Estimates from a network trained on simulations for possibly hypothetical materials (not first-principles results)

Zr2C3Ga3 (space group Pmmm); ML-r2SCAN; total solar absorptance of an opaque surface: 46.9 %
KMn<sub>3</sub>O<sub>6</sub>(PO<sub>4</sub>)<sub>2</sub> (space group P2<sub>1</sub>/m, No. 11); ML-r2SCAN+U; elastic stiffness C66: 38.0 GPa
ZrIn<sub>3</sub>Ni<sub>4</sub>Ge<sub>4</sub>Sb<sub>4</sub> (space group P4/nmm, No. 129); ML-r2SCAN; cohesive energy with SOC: 3.66 eV/atom
NbAu3 (space group Pm-3m); ML-r2SCAN; phonon free energy at 1000 K: -510 meV/atom